# Output of a DFT surrogate for possibly hypothetical materials

## BaAgTeF in P4/nmm, Pd on Ag's site
ML-DD-RSH-CAM results
remark: further charges may be stable
charge-state transition level (0/−) referenced to the VBM: 1.8 eV

## Pu3U2C5Br30 in Cmmm
ML-r²SCAN+U+rVV10 results
hole mass: 13 m_0

## hafnium-arsenic-antimony glass (14 at.% Hf, 9 at.% As and 77 at.% Sb)
ML-r²SCAN+rVV10 results
remark: a learned potential made the glass
E_form: -0.1 eV per atom

## amorphous Ir54Ge46 oxide
ML-r2SCAN results
remark: a learned potential made the glass
predicted electronic band gap taking tail states into account: 2.7 eV

## hexagonal GaN(11-20)/AlPO4(10-10) stack
ML-r²SCAN+rVV10 with HSE06 band edges results
hole barrier from GaN into AlPO4: 3.8 eV

## Nb3Os/β-Ga2O3(100) interface
ML-r²SCAN with HSE06 band edges results
remark: this method failed a lab check
n-type Schottky barrier height: 0.2 eV

## single-layer SnS in contact with 1T-TaSe2
ML-r²SCAN+rVV10 results
energy per unit area to separate the interface into unrelaxed slabs: 0.4 J m-2

## orthorhombic ordered K0.875Rb0.125GeO2F in P222_1, F_O defect
ML-HSE06 results
remark: further charges may be stable
charge-state transition level (+/0) referenced to the VBM: 3.8 eV

## zircon-type ErPO4, N_O defect
ML-r²SCAN with HSE06 band edges results
remark: further charges may be stable; 4f levels left out
charge-state transition level (+/0) referenced to the VBM: 1.4 eV

## orthorhombic Sr7Sc7Bi8Sb in Pnma
ML-HSE06 results
predicted bandgap energy: 0.0 eV

## rhombohedral CrInO3(10-11) surface in R-3
ML-r²SCAN+U results
ionization potential: 5.5 eV

## monolayer WSSe (Se side down) on Fe(110)
ML-r²SCAN+rVV10 results
energy per unit area to separate the interface into unrelaxed slabs: 1.2 J m-2